Machine-learning estimates, not calculations

## tetragonal Ag$_{2}$ZnSnS$_{4}$(103) covered by tetragonal Cu$_{2}$HgGeS$_{4}$(103)
ML-estimated r2SCAN+rVV10 results
work of separation: 0.96 J m-2